A fitted model's guesses for possibly hypothetical materials

## AuPt7BiK14Se2S14 (No. 2)
ML-r2SCAN+rVV10 results
maximum phonon gap: 34 cm-1

## MnCoCa6O8 (No. 123)
ML-r2SCAN+U results
maximum phonon gap: 0 cm-1